# ML estimates for real and hypothetical materials (not simulated directly)

Sr2TaN3 (space group Cmc2_1, orthorhombic) by ML-r2SCAN → polaron mass for electrons 0.8 m_e
SrH2 (space group Pnma) by ML-r2SCAN → polaron mass for electrons 1.2 m_e
Cs3BS3 (space group P2_1/m, monoclinic) by ML-r2SCAN → polaron mass for electrons 5 m_e
ZnH2 (space group P4/mmm) by ML-r2SCAN → polaron mass for electrons 0.5 m_e
BaSnW3O11 (space group P2_1, monoclinic) by ML-r2SCAN → polaron mass for electrons 10 m_e
Ca2SnSe4 (space group Pbam, orthorhombic) by ML-r2SCAN → polaron mass for electrons 0.38 m_e
MgGaAlSe4 (space group I-4, tetragonal) by ML-r2SCAN+rVV10 and r2SCAN → polaron mass for electrons 0.26 m_e
SrCa3InGa3H20 (space group C2/m, monoclinic) by ML-r2SCAN → polaron mass for electrons 1.6 m_e
Ra3MgTa2O9 (space group P-3m1, trigonal) by ML-r2SCAN → polaron mass for electrons 1.5 m_e
MgCd7Te8 (space group F-43m, cubic) by ML-r2SCAN+rVV10 and r2SCAN → polaron mass for electrons 0.11 m_e
TlAuO (space group I4/mmm, tetragonal) by ML-r2SCAN+rVV10 and r2SCAN → polaron mass for electrons 0.37 m_e
Au2ThS6 (space group P42/nmc) by ML-r2SCAN+rVV10 and r2SCAN → polaron mass for electrons 0.8 m_e